Rough figures, taken from calculations and perturbed at random.

The value we adopt for the approximate HSE06 + spin-orbit coupling CBO (GaAs0.5625Sb0.4375 relative to GaAs0.1875Sb0.8125) of GaAs0.1875Sb0.8125/GaAs0.5625Sb0.4375 on InP(001) is -0.22 eV.
The predicted CBO (In0.125Al0.875As0.6875P0.3125 relative to Al0.5Ga0.5As) for the AlxGa1−xAs (x = 0.5)/In0.125Al0.875As0.6875P0.3125 interface (substrate: GaAs(001)), using approximate HSE06 + spin-orbit coupling, is -0.34 eV.
For the InxAl1−xAs (x = 0.5625)/InP interface (substrate: InP(110)), approximate HSE06 + spin-orbit coupling gives the CBO (InP relative to In0.5625Al0.4375As) as -0.21 eV.
For the AlAs/Al0.3125Ga0.6875As0.5625P0.4375 interface (substrate: GaAs(110)), the approximate HSE06 + spin-orbit coupling CBO (Al0.3125Ga0.6875As0.5625P0.4375 relative to AlAs) is about 0.4 eV.
Question: For β-AlIn0.25Ga0.75O3/β-Al0.5Ga1.5O3 on β-Ga2O3(−201), what is the CBO (β-Al0.5Ga1.5O3 relative to β-AlIn0.25Ga0.75O3) in approximate dielectric-dependent hybrid + spin-orbit coupling? Answer: -0.1 eV.
For the La0.5Bi0.5Al0.75Sc0.25O3/NaTaxNb1−xO3 (x = 0.75) interface (substrate: NaTa0.75Nb0.25O3(001)) (remark: this method failed a lab check: barrier for electrons), the approximate dielectric-dependent hybrid + spin-orbit coupling CBO (NaTa0.75Nb0.25O3 relative to La0.5Bi0.5Al0.75Sc0.25O3) is -0.8 eV.
The CBO (Sr0.5Pb0.5TiO3 relative to SrHf0.5Ti0.5O3) that approximate dielectric-dependent hybrid + spin-orbit coupling assigns to SrHf0.5Ti0.5O3/Sr0.5Pb0.5TiO3 on SrHf0.5Ti0.5O3(001) (remark: this method failed a lab check: barrier for electrons) is about -0.8 eV.
Going by approximate dielectric-dependent hybrid + spin-orbit coupling, the CBO (Ba0.5Pb0.5Zr0.5Ge0.5O3 relative to BaTi0.5Ge0.5O3) for the BaTixGe1−xO3 (x = 0.5)/Ba0.5Pb0.5Zr0.5Ge0.5O3 interface (substrate: SrTiO3(001)) (remark: this method failed a lab check: barrier for electrons) should be 0.28 eV.
We report the approximate HSE06 + spin-orbit coupling CBO (In0.625Al0.375P relative to In0.6875Al0.3125As) for the InxAl1−xAs (x = 0.6875)/InxAl1−xP (x = 0.625) interface (substrate: InP(001)) as 0.5 eV.
The approximate HSE06 + spin-orbit coupling CBO (AlAs0.3125Sb0.6875 relative to In0.8125Ga0.1875As) for the InxGa1−xAs (x = 0.8125)/AlAs1−xSbx (x = 0.6875) interface (substrate: InAs(001)) is 1.1 eV.
The approximate HSE06 + spin-orbit coupling data give the CBO (Ge relative to GaP0.6875Sb0.3125) for the GaP1−xSbx (x = 0.3125)/Ge interface (substrate: Ge(110)) (remark: this method failed a lab check: barrier for electrons) as -0.43 eV.
The approximate dielectric-dependent hybrid + spin-orbit coupling data give the CBO (β-Al0.5In0.25Ga1.25O3 relative to β-Al0.75Ga1.25O3) for the β-(AlxGa1−x)2O3 (x = 0.375)/β-Al0.5In0.25Ga1.25O3 interface (substrate: β-Ga2O3(010)) as about -0.55 eV.
As for the InxGa1−xP (x = 0.1875)/Al0.125Ga0.875As0.4375P0.5625 interface (substrate: In0.1875Ga0.8125P(001)), the CBO (Al0.125Ga0.875As0.4375P0.5625 relative to In0.1875Ga0.8125P) with approximate HSE06 + spin-orbit coupling comes out at 0.01 eV.
